Surrogate-model predictions

Calculations on a Ca(111) coating on Mo2N(001) with surrogate r2SCAN+rVV10 (remark: this method has passed no lab check, and failed one on pairs that react) yield an ideal work of separation (W_sep) of 1.8 J/m2. Calculations on cubic TiTc(111) on a hexagonal CdSe(0001)A substrate with surrogate r2SCAN+rVV10 (remark: this method failed a lab check: work of separation) yield a separation work of 2.5 J/m2. With surrogate r2SCAN+rVV10, we obtain for Fddd TiSi2(010) on Fm-3m Al(110) a separation work of 2.4 J/m2. With surrogate r2SCAN+rVV10, we obtain for cubic FeSi(100) on a tetragonal Cu2CdSiTe4(001) substrate a separation work of 1.8 J/m2.